Estimates, from a fitted model

For each compound: ML-estimated thermal conductivity k [W/(m K)]; ML-estimated shear modulus [GPa]
Li0.2TlAg0.8S 0.347 10.9
GaTe0.5Se0.5 7.7 17.2
LiLuS2 3.52 35.3
AgSbO2 1.34 17.5
Ag9SbSe6 0.192 11.8
Mn5Si0.39P0.61B2 9.4 115
Rb4PbCl6 0.473 7.1
ScZrSb 13.3 42.6